compound & symmetry & functional & predicted band gap [eV] \\
\hline
monoclinic InTaRa$_{2}$SiO$_{7}$ & #7 & ML-r²SCAN & 2.62 \\
cubic ZrHf$_{2}$Ca$_{3}$O$_{9}$ & #215 & ML-r²SCAN & 4.52 \\
monoclinic ZnAu$_{3}$Sr$_{3}$ & #12 & ML-r²SCAN & 0.00 \\
rhombohedral ZrGeTe$_{3}$ & #148 & ML-r²SCAN & 0.33 \\